Output of a DFT surrogate for materials that may not exist

We ran ML-r²SCAN+U on monoclinic Sr2LaWO6 (P2_1/c) and found that its elastic constant (C44) is 50.0 GPa.

When orthorhombic SrLa7InCu3Sn18 (Cmmm) is calculated with ML-r2SCAN meta-GGA, the density is 7.09 g/cm³.